Estimated by a model fitted to DFT

Formula & Method & Remark & Work of separation per unit area [J/m^2] \\
\hline
I4/mmm Hf3Te2(001) on I4/mcm Co2B(110) & ML-r2SCAN+rVV10 & - & 1.56 \\
orthorhombic CaTi$_{2}$O$_{4}$ (001)/tetragonal Ti$_{3}$Ge (110) stack & ML-r2SCAN+rVV10 & - & 2.75 \\
tetragonal Pt$_{3}$Ge (211)/orthorhombic Nb$_{2}$C (100) stack & ML-r2SCAN+rVV10 & - & 4.23 \\
bcc Ta (111)/antifluorite Ir$_{2}$P (110) stack & ML-r2SCAN+rVV10 & - & 5.35 \\
cubic LaNi$_{2}$ (111)/antifluorite Mg$_{2}$Si (110) stack & ML-r2SCAN+rVV10 & this method failed a lab check: work of separation & 1.83 \\
γ-AgI (110)/orthorhombic BaTiO$_{3}$ (010) stack & ML-r2SCAN+rVV10 & - & 0.41 \\
CrB-type NiB (010)/tetragonal Ni$_{3}$P (110) stack & ML-r2SCAN+rVV10 & - & 3.79 \\
Pm-3m SrMg(111) on R-3 ZnGeO3(0001) & ML-r2SCAN+rVV10 & this method failed a lab check: work of separation & 1.94 \\
triclinic CaGe$_{2}$O$_{5}$ (010)/tetragonal XeF$_{2}$ (101) stack & ML-r2SCAN+rVV10 & - & 0.42 \\
zinc-blende AlSb (110)/β-SiB$_{3}$ (100) stack & ML-r2SCAN+rVV10 & - & 2.29 \\
hexagonal Sr (0001)/CsCl-type HoHg (111) stack & ML-r2SCAN+rVV10 & - & 1.52 \\
P63/mmc NiAs(10-10) on P63mc MoN(11-20) & ML-r2SCAN+rVV10 & - & 2.03 \\
fcc Cu (110)/cation-ordered rock-salt Li$_{3}$NbO$_{4}$ (110) stack & ML-r2SCAN+rVV10 & this method failed a lab check: work of separation & 0.9 \\
double perovskite Ca$_{3}$WO$_{6}$ (001)/monoclinic AlNbO$_{4}$ (001) stack & ML-r2SCAN+rVV10 & - & 1.33 \\
cubic BP (110)/hexagonal LiO (10-12) stack & ML-r2SCAN+rVV10 & - & 3.65 \\
cubic Rb$_{2}$O (100)/cubic RuGe (100) stack & ML-r2SCAN+rVV10 & - & 0.63 \\